Estimates from a network trained on simulations:

ML-r2SCAN+rVV10 run on La2GeO4I2 (space group P-1) finished: universal anisotropy = 4
ML-r2SCAN run on HfZrCO (space group R3m, no. 160) finished: universal anisotropy = 0.3
ML-r2SCAN run on HfRh6Zn (space group P4/mmm, no. 123) finished: universal anisotropy = 0.8
ML-r2SCAN run on Sc8Fe9Ni6Sn5Rh12 (space group P4/mmm, no. 123) finished: universal anisotropy = 0.25
ML-r2SCAN run on Sr2YAg2 (space group R-3c, no. 167) finished: universal anisotropy = 0.5
ML-r2SCAN run on Sr3Ca3Al4N8 (space group P-31m, no. 162) finished: universal anisotropy = 0.22
ML-r2SCAN run on Mg2MnCr3As3S12 (space group Imma, no. 74) finished: universal anisotropy = 0.4
ML-r2SCAN run on YRh2Sb2 (space group P3221, no. 154) finished: universal anisotropy = 0.3
ML-r2SCAN run on C6H9ClINO (space group P21/c, no. 14) finished: universal anisotropy = 2.5
ML-r2SCAN+rVV10 run on C9F7NaO7 (space group P-1, no. 2) finished: universal anisotropy = 4
ML-r2SCAN+U run on CoPO4 (space group Cmcm, no. 63) finished: universal anisotropy = 0.5
ML-r2SCAN+rVV10 run on Ba2PbSnTe4 (space group P2/m, no. 10) finished: universal anisotropy = 1.8
ML-r2SCAN run on Ta2NiMg6B (space group R-3m) finished: universal anisotropy = 0.8
ML-r2SCAN run on Sr6Ca3Ni3Sn19 (space group C2/c, no. 15) finished: universal anisotropy = 0.28
ML-r2SCAN+rVV10 run on AuAlSe2 (space group Pccm, no. 49) finished: universal anisotropy = 3
ML-r2SCAN run on Sc3HfAs4 (space group Cmmm, no. 65) finished: universal anisotropy = 0.5
ML-r2SCAN run on FeOsSi2 (space group P21, no. 4) finished: universal anisotropy = 0.13
ML-r2SCAN run on MnRuAl12 (space group Amm2, no. 38) finished: universal anisotropy = 0.20
ML-r2SCAN+U run on CuNi(O2)2 (space group P-1, no. 2) finished: universal anisotropy = 2.0
ML-r2SCAN run on TiIn2Ga (space group I4/mmm, no. 139) finished: universal anisotropy = 0.3
ML-r2SCAN run on Pt2AgGe (space group Fm-3m, no. 225) finished: universal anisotropy = 8
ML-r2SCAN run on La3Th5Bi8 (space group I-43d) finished: universal anisotropy = 0.4
ML-r2SCAN run on YCuPd2Co (space group P-6m2, no. 187) finished: universal anisotropy = 0.28
ML-r2SCAN run on Ag2GeF6 (space group Pnnm, no. 58) finished: universal anisotropy = 5
ML-r2SCAN run on RhPd2Pt2 (space group C2/m, no. 12) finished: universal anisotropy = 0.6
ML-r2SCAN run on CaV3Sb4 (space group Fmmm, no. 69) finished: universal anisotropy = 0.3
ML-r2SCAN+rVV10 run on Y6TaNi3Te2Se3 (space group Cmcm, no. 63) finished: universal anisotropy = 0.3
ML-r2SCAN run on La4Rh3 (space group C2/m, no. 12) finished: universal anisotropy = 0.9
ML-r2SCAN run on HgAg4Si2 (space group Cmmm, no. 65) finished: universal anisotropy = 1.9
ML-r2SCAN run on Zn5Cd2HgSe8 (space group P-1, no. 2) finished: universal anisotropy = 0.7
ML-r2SCAN run on Sc3GaC (space group Pm-3m, no. 221) finished: universal anisotropy = 0.023
ML-r2SCAN run on LaPd5P2 (space group Immm, no. 71) finished: universal anisotropy = 0.9